Neural-network predictions for materials that may not exist (not simulated directly).

When rhombohedral MgCr4S8 in #166 is calculated with ML-DFT (r2SCAN), the smallest intraband plasma frequency is 0.98 eV. We ran ML-DFT (r2SCAN) on Mo9AgRu2 in P4/mmm and found that its smallest intraband plasma frequency is 3.26 eV. We ran ML-DFT (r2SCAN) on orthorhombic HfV2Ga in #40 and found that its smallest intraband plasma frequency is 1.52 eV. When monoclinic NbVWMo3 in #11 is calculated with ML-DFT (r2SCAN), the smallest intraband plasma frequency is 6.19 eV. We ran ML-DFT (r2SCAN) on tetragonal Pu2Rh2O5Mg2 in #139 and found that its smallest intraband plasma frequency is 0.16 eV. When monoclinic Sc6IrTe5 in #12 is calculated with ML-r2SCAN+rVV10, the smallest intraband plasma frequency is 1.14 eV. When Mg2CuRhSb2 in Ibam is calculated with ML-DFT (r2SCAN), the smallest intraband plasma frequency is 3.08 eV. We ran ML-DFT (r2SCAN) on monoclinic Zr8ScCu4P11 in #12 and found that its smallest intraband plasma frequency is 2.92 eV. When trigonal Sr3NdNb2O9 in #164 is calculated with ML-DFT (r2SCAN), the smallest intraband plasma frequency is 1.88 eV. When ZnAs2Pt7W in P-31c is calculated with ML-DFT (r2SCAN), the smallest intraband plasma frequency is 2.74 eV. When tetragonal SrLa3Hf2Ga11Ru in #123 is calculated with ML-DFT (r2SCAN), the smallest intraband plasma frequency is 1.87 eV. When tetragonal Dy2BiO2 in #139 is calculated with ML-DFT (r2SCAN), the smallest intraband plasma frequency is 0.39 eV. When tetragonal La15Sc6Zn9Pd10 in #141 is calculated with ML-DFT (r2SCAN), the smallest intraband plasma frequency is 1.28 eV. We ran ML-DFT (r2SCAN) on La3Ir2Te4 in P-6 and found that its smallest intraband plasma frequency is 0.80 eV. When Zr2Nb2C3 in Cc is calculated with ML-DFT (r2SCAN), the smallest intraband plasma frequency is 2.62 eV. When Pu5Pb4 in P63/mcm is calculated with ML-DFT (r2SCAN), the smallest intraband plasma frequency is 1.25 eV. We ran ML-DFT (r2SCAN) on rhombohedral Sc3Mg4Sn4 in #166 and found that its smallest intraband plasma frequency is 1.97 eV. We ran ML-DFT (r2SCAN) on rhombohedral Sc2SnO in #160 and found that its smallest intraband plasma frequency is 2.61 eV. We ran ML-DFT (r2SCAN) on orthorhombic Ca2Sc2Al4GaRh2 in #70 and found that its smallest intraband plasma frequency is 2.34 eV. We ran ML-DFT (r2SCAN) on Pt3Ag in Cmmm and found that its smallest intraband plasma frequency is 6.44 eV. When trigonal CuSi2 in #147 is calculated with ML-DFT (r2SCAN), the smallest intraband plasma frequency is 2.98 eV. When orthorhombic Y6Sc5O in #65 is calculated with ML-DFT (r2SCAN), the smallest intraband plasma frequency is 1.40 eV. When Ba3Mg2Cu2Ru2 in C2/m is calculated with ML-DFT (r2SCAN), the smallest intraband plasma frequency is 1.83 eV. When monoclinic Ba8NiGa2 in #12 is calculated with ML-r2SCAN+rVV10, the smallest intraband plasma frequency is 1.12 eV.